Predictions of a model fitted to DFT for possibly hypothetical materials (not simulated directly)

Calculations on Ag3Mg in contact with amorphous SiO2 with ML-r²SCAN (remark: a learned potential made the glass) yield a unrelaxed work of separation of 0.77 J/m².
Calculations on Mg2Fe4Ge2MoO14 in P-4m2 with ML-r2SCAN+U yield a formation energy of -2.04 eV/atom.
With ML-HSE06 + spin-orbit coupling, we obtain for Si0.5625Ge0.40625Sn0.03125/Si on Si0.875Ge0.125(001) (remark: this method failed a lab check) a hole barrier from the first layer into the second of 0.48 eV.
With ML-r²SCAN, we obtain for tetragonal scandium manganese copper boride Sc2MnCu5B2 in P4/mbm a bulk modulus of 138 GPa.
Calculations on triclinic In6Ca2BaTe6S6 in P-1 with ML-HSE06 with spin-orbit coupling yield a predicted band gap of 2.22 eV.
Calculations on the trigonal hafnium titanium carbide Hf2TiC3(10-10) surface in P-3m1 with ML-r²SCAN yield a work function of 3.74 eV.
Calculations on the RuAl(100)/Ba3As2O8(01-12) interface with ML-r2SCAN+rVV10 with HSE06 band edges (remark: this method failed a lab check) yield an electron barrier of 2.00 eV.
With ML-r2SCAN+rVV10, we obtain for monolayer BiOBr on Cu(111) a unrelaxed work of separation of 0.43 J/m².
Calculations on a Mn atom occupying a Sr lattice site in monoclinic SrGeN2 in P2_1/c with ML-r2SCAN with HSE06 band edges (remark: further charges may be stable) yield a transition level above valence band (0/-1) of 2.72 eV.
Calculations on amorphous Nb0.8Ti0.2O2.4 on 4H-SiC with ML-r2SCAN with hybrid band edges (remark: a learned potential made the glass; this method failed a lab check) yield an electron barrier of -0.20 eV.
With ML-r²SCAN, we obtain for triclinic GaSrSi5O2N7 in P1 (remark: without LO-TO splitting) a highest zone-center phonon of 1125 cm-1.
With ML-r²SCAN, we obtain for the (001) surface of AgZn2GaSe4 in I-42m (from the bulk band edges) an ionization potential of 5.46 eV.